Calculated results with some random noise added

Task: estimate the approximate HSE06 hybrid DFT result for Nb on Zr's site next to Sc on Zr's site in monoclinic ZrO2 (P21/c).
Answer: charge-state transition level (0/1+) referenced to the VBM 0.56 eV